Neural-network predictions for real and hypothetical materials

La3Ge3Sn2 in Cmcm
functional: ML-DFT (r2SCAN)
interband ε2 (1.25 eV): 28.6